{"formula": "AlTa₃O₆", "sg": "P6₃22", "case": "(101̄0) slab", "xc": "an ML model of the study of adsorption in HSE06+D4 (starting from r²SCAN's structures)", "adsorption energy of CO by HSE06+D4 [eV]": -2.27}
{"formula": "YTh₂BN₂", "sg": "P3̄m1", "case": "(011̄2) slab", "xc": "an ML model of the study of adsorption in HSE06 (starting from r²SCAN's structures)", "adsorption energy of H by HSE06 [eV]": -0.92}
{"formula": "SrMnB₄", "sg": "P6/mmm", "case": "(101̄2) slab", "xc": "ML-RPBE", "adsorption energy of O by RPBE [eV]": -1.79}
{"formula": "Pt5Au4", "sg": "I4/mmm", "case": "(301) surface", "xc": "ML-RPBE", "adsorption energy of O by RPBE [eV]": 1.64}
{"formula": "LaPd₂Si", "sg": "R3̄m", "case": "(0001) slab", "xc": "ML-RPBE", "adsorption energy of OH by RPBE [eV]": -2.12}
{"formula": "Cr₅Al₂C₃", "sg": "R3̄m", "case": "(0001) slab", "xc": "ML-RPBE", "adsorption energy of Cl by RPBE [eV]": -1.83}
{"formula": "Sr₄Ni₃Al₁₆", "sg": "P4/mmm", "case": "(001) slab", "xc": "ML-RPBE", "adsorption energy of S by RPBE [eV]": -2.28}
{"formula": "Fe₃Li₂Si₅", "sg": "P2₁2₁2₁", "case": "(001) slab", "xc": "ML-RPBE", "adsorption energy of N by RPBE [eV]": -0.60}